Estimates, from a fitted model

# ML-estimated highest phonon frequency [cm-1]; ML-estimated fusion temperature [K]; ML-estimated volume per atom [Å³ per atom]; ML-estimated thermal conductivity [W/m·K]; ML-estimated heat of formation [eV/atom]
Ca2CuWO6 | 866 1951 11.61 2.50 -2.5
LaReO3 [P63cm, #185] | 670 1967 13.27 3.06 -2.6
Yb0.75Er0.25 | 127 1115 38.7 1.42 -0.07
Ca2ZnWO6 [I4/m, #87] | 842 1898 11.71 2.50 -2.7
Cs2ZnGeO4 | 795 1402 18.91 1.61 -2.0
Ag3Cd(BO2)5 | 1317 1168 11.35 2.30 -1.9
NiAuC | 921 1215 12.25 20.8 0.30
Si0.52Ge0.48 | 448 1394 21.2 103 -0.05
Fe2W3O8 | 778 1667 11.21 5.3 -1.8
Zn0.8Fe0.2S | 345 1649 19.82 4.49 -0.9
Cu0.61Mn0.18V0.27Fe1.94O4 | 722 1539 10.65 4.41 -1.7
CaSO3 | 1032 1172 13.44 2.52 -2.4
DyAl3Bi4O12 | 806 1477 13.10 1.52 -2.4
P3Cl2 | 535 456 25.2 3.18 -0.41
BaLu2MgO5 | 682 2189 13.70 2.09 -3.5
Nb3Cu [Pm-3n, #223] | 265 1694 16.58 13.4 0.00